According to ML-r2SCAN meta-GGA, amorphous Hf59Ba25La16 oxide (remark: a learned potential made the glass) has a static dielectric constant of 17.6.
According to ML-r²SCAN+rVV10, KPt₂Te₃ (space group R3̄m, no. 166) has a CBM effective mass of 0.28 m₀.